{"formula": "Sc3CoC4–O-terminated diamond(001) interface", "xc": "ML-r2SCAN", "interface energy per unit area [J/m2]": -4.97}
{"formula": "YSn3–AlAs(001) interface", "xc": "ML-r2SCAN", "interface energy per unit area [J/m2]": 0.12}
{"formula": "Tb–ZnS(001) interface", "xc": "ML-r2SCAN", "interface energy per unit area [J/m2]": -3.94}
{"formula": "La3Sn7–6H-SiC(0001) interface", "xc": "ML-r2SCAN", "interface energy per unit area [J/m2]": 1.53}
{"formula": "YGa2–CdZnTe2(001) interface", "xc": "ML-r2SCAN", "interface energy per unit area [J/m2]": -0.04}
{"formula": "RhTe–CdSe(0001) interface", "xc": "ML-r2SCAN", "interface energy per unit area [J/m2]": 0.40}
{"formula": "IrSi–F-terminated diamond(111) interface", "xc": "ML-r2SCAN", "interface energy per unit area [J/m2]": -3.61}
{"formula": "RhSi–3C-SiC(110) interface", "xc": "ML-r2SCAN", "interface energy per unit area [J/m2]": 2.18}
{"formula": "VGe2 on 4H-SiC(000-1)", "xc": "ML-r2SCAN", "interface energy per unit area [J/m2]": 2.01}
{"formula": "Y3Au2–Si(111) interface, with Pt segregated at the interface", "xc": "ML-r2SCAN", "interface energy per unit area [J/m2]": -0.90}
{"formula": "Mo–InGaP2(110) interface", "xc": "ML-r2SCAN", "interface energy per unit area [J/m2]": 0.98}
{"formula": "MnSi on Ga2AsP(110)", "xc": "ML-r2SCAN", "interface energy per unit area [J/m2]": 2.15}
{"formula": "HfPt3–InGaP2(001) interface", "xc": "ML-r2SCAN", "interface energy per unit area [J/m2]": 1.00}
{"formula": "Ta2C–AlP(110) interface", "xc": "ML-r2SCAN", "interface energy per unit area [J/m2]": 1.30}
{"formula": "Ta on AlGaN2(000-1)", "xc": "ML-r2SCAN", "interface energy per unit area [J/m2]": -0.26}
{"formula": "TiAl3 on Si(110), with segregated In", "xc": "ML-r2SCAN", "interface energy per unit area [J/m2]": 1.10}
{"formula": "ScAg on InP(110)", "xc": "ML-r2SCAN", "interface energy per unit area [J/m2]": -1.35}
{"formula": "HfPt3–6H-SiC(0001) interface", "xc": "ML-r2SCAN", "interface energy per unit area [J/m2]": 1.43}
{"formula": "CoAl on AlN(000-1)", "xc": "ML-r2SCAN", "interface energy per unit area [J/m2]": 2.17}
{"formula": "LaRh3–GaSb(110) interface", "xc": "ML-r2SCAN", "interface energy per unit area [J/m2]": -0.48}
{"formula": "TaMoN–3C-SiC(001) interface", "xc": "ML-r2SCAN", "interface energy per unit area [J/m2]": 0.20}
{"formula": "Ir2Si–ZnO(0001) interface", "xc": "ML-r2SCAN", "interface energy per unit area [J/m2]": 0.50}
{"formula": "ZrZn2–InGaP2(001) interface", "xc": "ML-r2SCAN", "interface energy per unit area [J/m2]": -0.23}
{"formula": "Au3In–ZnS(110) interface", "xc": "ML-r2SCAN", "interface energy per unit area [J/m2]": 0.60}